| Compound | Method | Interface energy [J/m²] |
|---|---|---|
| ZrNi2Si2 on AlP(110) | ML-r²SCAN | 1.22 |
| PtGe/CdZnTe₂ (110) contact | ML-r²SCAN | 0.81 |
| Zr₃Au/AlGaN₂ (101̄0) contact | ML-r²SCAN | -0.50 |
| MgAu/F-terminated diamond (110) contact | ML-r²SCAN | -4.29 |
| Ni₃B/diamond (111) contact | ML-r²SCAN | 3.47 |
| PdIn on ZnO(000-1) | ML-r²SCAN | 1.12 |
| Y₃Si₅/AlP (110) contact | ML-r²SCAN | 0.24 |
| HfN/GaSb (001) contact | ML-r²SCAN | 1.10 |
| YIr/β-Ga₂O₃ (100) contact | ML-r²SCAN | -2.92 |
| Os/InGaP₂ (110) contact | ML-r²SCAN | 1.58 |
| VIr₃/GaN (101̄0) contact | ML-r²SCAN | 2.37 |
| Ti₂Ga/CdSe (0001̄) contact | ML-r²SCAN | -0.14 |
| ZrOs/Si (111) contact, with Hf segregated at the interface | ML-r²SCAN | 0.32 |
| CaSi₂/AlP (001) contact | ML-r²SCAN | -0.06 |
| PdIn/InGaAs₂ (001) contact | ML-r²SCAN | 0.84 |
| TiAl₃/Si (111) contact | ML-r²SCAN | 1.06 |
| Ta₅B₆/GaSb (001) contact | ML-r²SCAN | 1.68 |
| ZrNi₂Si₂/CdZnTe₂ (110) contact | ML-r²SCAN | 1.16 |
| YRh/SiGe (001) contact | ML-r²SCAN | -0.25 |
| PdCoO₂/GaAs (001) contact | ML-r²SCAN | -1.77 |
| YCu2 on CdTe(001) | ML-r²SCAN | -0.61 |
| BaSi₆/CdTe (110) contact | ML-r²SCAN | -0.65 |
| Pd₂Ge/ZnTe (110) contact | ML-r²SCAN | 0.98 |
| Pd/Si (110) contact, with Al segregated at the interface | ML-r²SCAN | -3.62 |